{"formula": "GaCl3", "sg": "R-3c", "xc": "ML-DFT (r2SCAN)", "high-frequency dielectric constant ε∞": 3.8}